Rough figures, taken from calculations and perturbed at random

Formula; Symmetry; Case; Theory; Remark; Result
HfO2; Pca21; first-neighbour pair formed by Al substituting for Hf and F occupying one O site; approximate HSE06; "the host may rearrange around Al_Hf–F_O(+2); the host may rearrange around Al_Hf(+1)"; binding energy (attraction positive) for Al_Hf(+1) + F_O(+1) → Al_Hf–F_O(+2) -0.01 eV
4H-SiC; -; first-neighbour pair formed by the Al_Si substitutional defect and a vacancy on the Si sublattice; approximate HSE06; "Al_Si–v_Si(-4) may not be converged; Al_Si–v_Si can rearrange into a lower defect; v_Si can rearrange into a lower defect"; binding energy (attraction positive) for Al_Si(-1) + v_Si(-3) → Al_Si–v_Si(-4) -1.2 eV